Estimates, from a fitted model

# ML-estimated lattice thermal conductivity [W/(m K)]; ML-estimated formation energy [eV/atom]; ML-estimated linear thermal expansion coefficient [ppm/K]; ML-estimated bulk modulus [gigapascals]; ML-estimated highest phonon frequency [cm⁻¹]
SiTePd: 7.1 -0.41 11 80 404
PdBMo: 12.1 -0.33 9 264 596
Nd0.91Ni4Sb11.6109Bi0.3591: 1.63 -0.30 13 86 228
Ga3SiP7: 8.7 -0.36 7.7 77 492
HfTeS: 3.06 -1.4 12 35.5 303
Ca3.3Gd0.7Bi3: 1.51 -1.0 16 40.3 193
Na5IAs2: 0.75 -0.76 31 23.0 225
CoGe0.2Si0.8: 6.5 -0.43 11 200 442
Ba0.97Sr0.03Mg2P2: 4.49 -1.1 12 51 321
YbCd2As2 (P-3m1, #164): 2.40 -0.66 14 59 183
TaSnRh: 11.3 -0.51 6.9 167 218
OsTa2Te: 7.9 -0.33 6.5 161 221
Os0.76Co2.24As (I-4): 3.08 -0.11 11 218 314
PtSb2Bi: 2.28 -0.35 11 92 173
Cu0.01Bi1.84Sb0.16TeSe2: 0.66 -0.26 15 42.0 169
TlAsO4: 3.64 -1.2 9 74 890
Nd0.96La0.04CuSn: 3.85 -0.63 14 70 194
CoErSb: 3.47 -0.73 12 104 225
AlAgGeS4: 1.93 -0.73 8 41.9 461
Ta6InO8: 8.1 -2.3 6.6 217 687
Ca2LaNi9: 5.2 -0.22 13 113 291
Yb0.94Fe3.68Ca0.32Sb12.07: 1.20 -0.23 14 88 257
InGa3GeS7: 2.89 -0.79 9 36.9 426
Sr0.882Ba0.098Co4Sb12.08: 2.22 -0.24 12 90 249